Machine-learning estimates for known or invented materials (not simulated directly).

BiIn3Te6 in P1, no. 1 | ML-HSE06 | estimated band gap 1.14 eV
Sc6Al2N in Fm-3m, no. 225 | ML-HSE06 | estimated band gap 0.00 eV
TlCr5S8 in C2/m, no. 12 | ML-HSE06 | estimated band gap 1.80 eV
CsRb3Li5Sb3 in C2/m, no. 12 | ML-HSE06 | estimated band gap 1.43 eV
magnesium orthotellurate (Mg3TeO6) in P2_1/c, no. 14 | ML-HSE06 | estimated band gap 5.16 eV
LuAl3S6 in R3, no. 146 | ML-HSE06 | estimated band gap 3.22 eV
CoAl15Si8Te8 in C2, no. 5 | ML-HSE06 | estimated band gap 0.61 eV
C8H8IN3O2S in P-1 | ML-HSE06 | estimated band gap 3.47 eV
EuGeF7 in Amm2, no. 38 | ML-HSE06 | estimated band gap 4.76 eV
YMgScO4 in P3221 | ML-HSE06 | estimated band gap 5.59 eV
Nb6Ru14PbO42 in Fm-3m, no. 225 | ML-HSE06 | estimated band gap 0.22 eV
Hg2In2Se3 in R-3m, no. 166 | ML-HSE06 | estimated band gap 0.00 eV
AcO(NO3) in Pmmn, no. 59 | ML-HSE06 | estimated band gap 4.15 eV
C20H36Pb2O4 in P-1, no. 2 | ML-HSE06 | estimated band gap 4.71 eV
CsSr(CO3)F in P-1, no. 2 | ML-HSE06 | estimated band gap 6.20 eV
Sc8Sb4S3 in C2/m, no. 12 | ML-HSE06 | estimated band gap 0.00 eV